Learned estimates of DFT results for known or invented materials.

crystalline HfW on amorphous Al2O3 by ML-r²SCAN (remark: a learned potential made the glass; this method failed a lab check) => effective work function (EWF) 3.83 eV
Cu3Cr on amorphous ZrO2 by ML-r²SCAN (remark: a learned potential made the glass; this method failed a lab check) => effective work function (EWF) 4.06 eV
crystalline MoTaC2 on amorphous SiO2 by ML-r²SCAN (remark: a learned potential made the glass; this method failed a lab check) => effective work function (EWF) 4.11 eV
Bi3Pt/a-Al2O3 interface by ML-r²SCAN (remark: a learned potential made the glass; this method failed a lab check) => effective work function (EWF) 4.27 eV
Nb3Mo/a-ZrO2 interface, with 7 O/nm² at the interface by ML-r²SCAN (remark: a learned potential made the glass; this method failed a lab check) => effective work function (EWF) 4.14 eV
crystalline PtWN2/a-ZrO2 interface by ML-r²SCAN (remark: a learned potential made the glass; this method failed a lab check) => effective work function (EWF) 4.45 eV
AuCu/a-ZrO2 interface by ML-r²SCAN (remark: a learned potential made the glass; this method failed a lab check) => effective work function (EWF) 4.45 eV
crystalline CdTi/a-SiO2 interface by ML-r²SCAN (remark: a learned potential made the glass; this method failed a lab check) => effective work function (EWF) 3.76 eV
crystalline TaTiN2 on amorphous HfO2 by ML-r²SCAN (remark: a learned potential made the glass; this method failed a lab check) => effective work function (EWF) 3.72 eV
largely disordered BaTi/a-HfSiO4 interface, with 2 O/nm² at the interface by ML-r²SCAN (remark: a learned potential made the glass; this method failed a lab check) => effective work function (EWF) 3.52 eV
crystalline Hf3W/a-HfO2 interface by ML-r²SCAN (remark: a learned potential made the glass; this method failed a lab check) => effective work function (EWF) 3.56 eV
largely disordered Tl3Nb/a-HfO2 interface, with 7 O/nm² at the interface by ML-r²SCAN (remark: a learned potential made the glass; this method failed a lab check) => effective work function (EWF) 4.71 eV
Cr3Hf/a-SiO2 interface by ML-r²SCAN (remark: a learned potential made the glass; this method failed a lab check) => effective work function (EWF) 3.79 eV
SnV/a-SiO2 interface by ML-r²SCAN (remark: a learned potential made the glass; this method failed a lab check) => effective work function (EWF) 4.37 eV
Lu3Ga/a-HfO2 interface, with 7 O/nm² at the interface by ML-r²SCAN (remark: a learned potential made the glass; this method failed a lab check) => effective work function (EWF) 3.34 eV
CdTc on amorphous HfO2 with 4.5 O/nm² between them by ML-r²SCAN (remark: a learned potential made the glass; this method failed a lab check) => effective work function (EWF) 4.57 eV